SrTiO3/K0.5Na0.5SbO3 on AgNbO3(001) was studied in an ML model of a dielectric-dependent hybrid+SOC (remark: this method failed a lab check), where its electron barrier from the first layer into the second equals -2.04 eV.

the La0.5Bi0.5Al0.5Sc0.5O3/KxAg1−xNbO3 (x = 0.5) interface, coherently strained to (001)-oriented KTaO3 was studied in an ML model of a dielectric-dependent hybrid+SOC (remark: this method failed a lab check), where its electron barrier from the first layer into the second equals -1.51 eV.

Within an ML model of a dielectric-dependent hybrid+SOC, the SrZrxSn1−xO3 (x = 0.25)/calcium hafnate interface, coherently strained to (001)-oriented BiScO3 (remark: this method failed a lab check) is found to have an electron barrier from the first layer into the second of 1.43 eV.

the SrxPb1−xTiO3 (x = 0.5)/potassium niobate interface, coherently strained to (001)-oriented SrTiO3 was studied in an ML model of a dielectric-dependent hybrid+SOC (remark: this method failed a lab check), where its electron barrier from the first layer into the second equals -0.69 eV.

the La0.5Y0.5Sc0.75Lu0.25O3/BaxPb1−xSnO3 (x = 0.5) interface, coherently strained to (001)-oriented K0.5Na0.5TaO3 was studied in an ML model of a dielectric-dependent hybrid+SOC (remark: this method failed a lab check), where its electron barrier from the first layer into the second equals -3.29 eV.

Within an ML model of a dielectric-dependent hybrid+SOC, the lead metastannate/KTaxNb1−xO3 (x = 0.5) interface, coherently strained to (001)-oriented SrZr0.25Hf0.75O3 (remark: this method failed a lab check) is found to have an electron barrier from the first layer into the second of -0.26 eV.

Within an ML model of a dielectric-dependent hybrid+SOC, the Sr0.5Pb0.5Zr0.75Ti0.25O3/potassium niobate interface, coherently strained to (001)-oriented CaZrO3 (remark: this method failed a lab check) is found to have an electron barrier from the first layer into the second of -1.41 eV.

Within an ML model of a dielectric-dependent hybrid+SOC, the β-AlGaO3/β-(InxGa1−x)2O3 (x = 0.125) interface, coherently strained to (−201)-oriented β-Al1.25In0.25Ga0.5O3 (remark: this method failed a lab check) is found to have an electron barrier from the first layer into the second of -0.93 eV.